Properties predicted by machine learning (not calculations)

[ML-r2SCAN+rVV10] FrHBr2 (space group C2/c): hole effective mass mh* = 3.6 m_e
[ML-r2SCAN+U] Pu3TiCr4Rh4C18O6 (space group P1) (remark: without LO-TO splitting): maximum zone-center phonon frequency (no LO-TO splitting) = 1748 cm-1